## a-Ti0.77B0.15Zn0.08O1.845
ML-r²SCAN results
remark: a learned potential made the glass
εs: 24.9